# A fitted model's guesses for real and hypothetical materials

formula, theory, remark, result
junction between Ga₀.₁₂₅Al₀.₈₇₅As₀.₀₆₂₅Sb₀.₉₃₇₅ and AlAs grown on InP₀.₇₅Sb₀.₂₅(110), ML-HSE06 with spin–orbit coupling, this method failed a lab check, VBM of Ga₀.₁₂₅Al₀.₈₇₅As₀.₀₆₂₅Sb₀.₉₃₇₅ relative to AlAs 0.65 eV
junction between In₀.₂₅Ga₀.₇₅As₀.₁₈₇₅Sb₀.₈₁₂₅ and In₀.₆₂₅Al₀.₁₈₇₅Ga₀.₁₈₇₅As₀.₇₅Sb₀.₂₅ grown on InAs(001), ML-HSE06 with spin–orbit coupling, this method failed a lab check, VBM of In₀.₂₅Ga₀.₇₅As₀.₁₈₇₅Sb₀.₈₁₂₅ relative to In₀.₆₂₅Al₀.₁₈₇₅Ga₀.₁₈₇₅As₀.₇₅Sb₀.₂₅ 0.41 eV
junction between Al₀.₆₈₇₅Ga₀.₃₁₂₅As₀.₄₃₇₅P₀.₅₆₂₅ and In₀.₃₁₂₅Al₀.₆₈₇₅P grown on GaAs(001), ML-HSE06 with spin–orbit coupling, this method failed a lab check, VBM of Al₀.₆₈₇₅Ga₀.₃₁₂₅As₀.₄₃₇₅P₀.₅₆₂₅ relative to In₀.₃₁₂₅Al₀.₆₈₇₅P 0.26 eV
junction between GaAs and Al₀.₆₈₇₅Ga₀.₃₁₂₅As grown on AlP(110), ML-HSE06 with spin–orbit coupling, this method failed a lab check, VBM of GaAs relative to Al₀.₆₈₇₅Ga₀.₃₁₂₅As 0.43 eV
junction between AlAs₀.₅₆₂₅P₀.₄₃₇₅ and Zn₀.₃₇₅Cd₀.₆₂₅S grown on GaP(110), ML-HSE06 with spin–orbit coupling, this method failed a lab check, VBM of AlAs₀.₅₆₂₅P₀.₄₃₇₅ relative to Zn₀.₃₇₅Cd₀.₆₂₅S 0.88 eV
In0.3125Ga0.6875As0.375Sb0.625/In0.375Al0.5Ga0.125As0.5Sb0.5 on InAs(001), ML-HSE06 with spin–orbit coupling, this method failed a lab check, VBM of In₀.₃₁₂₅Ga₀.₆₈₇₅As₀.₃₇₅Sb₀.₆₂₅ relative to In₀.₃₇₅Al₀.₅Ga₀.₁₂₅As₀.₅Sb₀.₅ 0.33 eV
junction between AlAs₀.₆₈₇₅Sb₀.₃₁₂₅ and In₀.₆₈₇₅Ga₀.₃₁₂₅P grown on In₀.₆₂₅Al₀.₃₇₅As(001), ML-HSE06 with spin–orbit coupling, this method failed a lab check, VBM of AlAs₀.₆₈₇₅Sb₀.₃₁₂₅ relative to In₀.₆₈₇₅Ga₀.₃₁₂₅P 0.20 eV
junction between In₀.₅Al₀.₁₈₇₅Ga₀.₃₁₂₅P and In₀.₃₇₅Al₀.₅₆₂₅Ga₀.₀₆₂₅As grown on In₀.₅Al₀.₅P(001), ML-HSE06 with spin–orbit coupling, this method failed a lab check, VBM of In₀.₅Al₀.₁₈₇₅Ga₀.₃₁₂₅P relative to In₀.₃₇₅Al₀.₅₆₂₅Ga₀.₀₆₂₅As -0.41 eV
junction between ZnTe and InP grown on InP(110), ML-HSE06 with spin–orbit coupling, this method failed a lab check, VBM of ZnTe relative to InP 0.54 eV
junction between Si₀.₅₉₃₇₅Ge₀.₃₇₅Sn₀.₀₃₁₂₅ and Si₀.₇₅Ge₀.₂₅ grown on Si₀.₅Ge₀.₅(001), ML-HSE06 with spin–orbit coupling, this method failed a lab check, VBM of Si₀.₅₉₃₇₅Ge₀.₃₇₅Sn₀.₀₃₁₂₅ relative to Si₀.₇₅Ge₀.₂₅ 0.13 eV
junction between Hg₀.₃₁₂₅Cd₀.₆₈₇₅Se and CdS₀.₄₃₇₅Se₀.₁₈₇₅Te₀.₃₇₅ grown on ZnTe(001), ML-HSE06 with spin–orbit coupling, this method failed a lab check, VBM of Hg₀.₃₁₂₅Cd₀.₆₈₇₅Se relative to CdS₀.₄₃₇₅Se₀.₁₈₇₅Te₀.₃₇₅ -0.15 eV
junction between Si₀.₃₇₅Ge₀.₅₉₃₇₅Sn₀.₀₃₁₂₅ and Si grown on Ge(001), ML-HSE06 with spin–orbit coupling, this method failed a lab check, VBM of Si₀.₃₇₅Ge₀.₅₉₃₇₅Sn₀.₀₃₁₂₅ relative to Si 0.31 eV
junction between GaAs₀.₅₆₂₅Sb₀.₄₃₇₅ and Al₀.₂₅Ga₀.₇₅As₀.₂₅P₀.₇₅ grown on In₀.₀₆₂₅Al₀.₉₃₇₅As(001), ML-HSE06 with spin–orbit coupling, this method failed a lab check, VBM of GaAs₀.₅₆₂₅Sb₀.₄₃₇₅ relative to Al₀.₂₅Ga₀.₇₅As₀.₂₅P₀.₇₅ 0.85 eV
junction between GaAs and GaP grown on GaAs₀.₈₇₅Sb₀.₁₂₅(001), ML-HSE06 with spin–orbit coupling, this method failed a lab check, VBM of GaAs relative to GaP 0.23 eV
junction between In₀.₆₂₅Al₀.₀₆₂₅Ga₀.₃₁₂₅As₀.₆₂₅P₀.₃₇₅ and In₀.₇₅Al₀.₁₈₇₅Ga₀.₀₆₂₅As grown on InP(001), ML-HSE06 with spin–orbit coupling, this method failed a lab check, VBM of In₀.₆₂₅Al₀.₀₆₂₅Ga₀.₃₁₂₅As₀.₆₂₅P₀.₃₇₅ relative to In₀.₇₅Al₀.₁₈₇₅Ga₀.₀₆₂₅As -0.12 eV
junction between Zn₀.₅₆₂₅Cd₀.₄₃₇₅Se and In₀.₈₇₅Al₀.₁₂₅As₀.₃₇₅P₀.₆₂₅ grown on InAs₀.₆₈₇₅P₀.₃₁₂₅(110), ML-HSE06 with spin–orbit coupling, this method failed a lab check, VBM of Zn₀.₅₆₂₅Cd₀.₄₃₇₅Se relative to In₀.₈₇₅Al₀.₁₂₅As₀.₃₇₅P₀.₆₂₅ -0.53 eV